{"compound": "SrGa2O4", "space_group": "P21/c", "system": "Mn on Ga's site", "method": "ML-HSE06", "remark": "further charges may be stable", "transition level above valence band (0/-1) [eV]": 3.33}
{"compound": "Tl3Al5As8", "space_group": "C222, orthorhombic", "system": "C_As", "method": "ML-HSE06", "remark": "further charges may be stable", "transition level above valence band (0/-1) [eV]": 0.05}
{"compound": "MgHgSn2As4", "space_group": "I-4", "system": "Li on Sn's site", "method": "ML-r²SCAN+rVV10 with HSE06 band edges", "remark": "further charges may be stable", "transition level above valence band (0/-1) [eV]": 0.06}
{"compound": "WS2", "space_group": "P63/mmc", "system": "W vacancy", "method": "ML-r²SCAN+rVV10 with HSE06 band edges", "remark": "further charges may be stable", "transition level above valence band (0/-1) [eV]": 0.39}
{"compound": "Al2TeSe", "space_group": "P-6m2", "system": "Mn on Al's site", "method": "ML-DD-RSH-CAM", "remark": "further charges may be stable", "transition level above valence band (0/-1) [eV]": 0.41}
{"compound": "Cu2CdSnTeSe3", "space_group": "Cm, monoclinic", "system": "Br_Se", "method": "ML-r²SCAN+rVV10 with HSE06 band edges", "remark": "further charges may be stable", "transition level above valence band (0/-1) [eV]": 0.71}
{"compound": "AgNiSbS3", "space_group": "P212121, orthorhombic", "system": "Ge_Sb", "method": "ML-r²SCAN with HSE06 band edges", "remark": "further charges may be stable", "transition level above valence band (0/-1) [eV]": 0.69}
{"compound": "Nd2HfS5", "space_group": "Pnma, orthorhombic", "system": "V_S", "method": "ML-r²SCAN with HSE06 band edges", "remark": "further charges may be stable; 4f levels left out", "transition level above valence band (0/-1) [eV]": 2.13}
{"compound": "stannite Cu2BeSnS4", "system": "P_S", "method": "ML-r²SCAN with HSE06 band edges", "remark": "further charges may be stable", "transition level above valence band (0/-1) [eV]": 0.67}
{"compound": "CuGaS2", "space_group": "I-42d", "system": "Ga on S's site", "method": "ML-HSE06", "remark": "further charges may be stable", "transition level above valence band (0/-1) [eV]": 1.58}
{"compound": "Mg2P2Se6", "space_group": "R-3", "system": "N on Se's site", "method": "ML-HSE06", "remark": "further charges may be stable", "transition level above valence band (0/-1) [eV]": 0.47}
{"compound": "Ti(SO4)2", "space_group": "C2/m", "system": "Nb on Ti's site", "method": "ML-HSE06", "remark": "further charges may be stable", "transition level above valence band (0/-1) [eV]": 3.89}
{"compound": "Lu3B5O12", "space_group": "Pmna", "system": "Lu on B's site", "method": "ML-r²SCAN with HSE06 band edges", "remark": "further charges may be stable", "transition level above valence band (0/-1) [eV]": 6.72}
{"compound": "BaGe2O5", "space_group": "C2/c", "system": "interstitial O", "method": "ML-DD-RSH-CAM", "remark": "further charges may be stable", "transition level above valence band (0/-1) [eV]": 4.13}
{"compound": "copper scandium oxide (CuScO2)", "space_group": "P63/mmc, hexagonal", "system": "N_O", "method": "ML-HSE06", "remark": "further charges may be stable", "transition level above valence band (0/-1) [eV]": 0.68}
{"compound": "Ca4MgSi2N6", "space_group": "Fddd", "system": "La on Si's site", "method": "ML-HSE06", "remark": "further charges may be stable", "transition level above valence band (0/-1) [eV]": 0.98}
{"compound": "GeP2", "space_group": "Pbam", "system": "Si on P's site", "method": "ML-DD-RSH-CAM", "remark": "further charges may be stable", "transition level above valence band (0/-1) [eV]": 0.81}
{"compound": "SbAsO3", "space_group": "P21/c, monoclinic", "system": "C_Sb", "method": "ML-HSE06", "remark": "further charges may be stable", "transition level above valence band (0/-1) [eV]": 1.87}
{"compound": "Cs2Li2TiAl2Te2S4", "space_group": "P1, triclinic", "system": "S_Li", "method": "ML-HSE06", "remark": "further charges may be stable", "transition level above valence band (0/-1) [eV]": 0.85}
{"compound": "YMoN3", "space_group": "C2/c, monoclinic", "system": "N_Mo", "method": "ML-r²SCAN with HSE06 band edges", "remark": "further charges may be stable", "transition level above valence band (0/-1) [eV]": 1.68}
{"compound": "silver ditungstate (Ag2W2O7)", "space_group": "P-1, triclinic", "system": "H_i", "method": "ML-DD-RSH-CAM", "remark": "further charges may be stable", "transition level above valence band (0/-1) [eV]": 3.54}
{"compound": "Zn2Ga2Ag2Se3S3", "space_group": "I-42d, tetragonal", "system": "V_S", "method": "ML-HSE06", "remark": "further charges may be stable", "transition level above valence band (0/-1) [eV]": 1.74}
{"compound": "Tl2Pd3Se4", "space_group": "Fddd", "system": "Tl vacancy", "method": "ML-HSE06", "remark": "further charges may be stable", "transition level above valence band (0/-1) [eV]": 0.04}
{"compound": "Sr2BiV3Se11", "space_group": "P21/c, monoclinic", "system": "vanadium-on-bismuth antisite", "method": "ML-HSE06", "remark": "further charges may be stable", "transition level above valence band (0/-1) [eV]": 0.92}